Rough figures, taken from calculations and perturbed at random

Compound  Space group  Case  Method  Remark  Pair binding energy (Ba_{Hf}⁺ + Y_{Hf}⁺ -> (Ba_{Hf}–Y_{Hf})²⁺, positive if bound) [eV]
monoclinic HfO2  No. 14  yttrium–barium complex (Y_{Hf}–Ba_{Hf})  approximate HSE  the host may rearrange around Ba_Hf–Y_Hf(+2); the host may rearrange around Ba_Hf(+1); a lower state of Ba_Hf(+1) may be missing; the host may rearrange around Y_Hf(+1)  0.21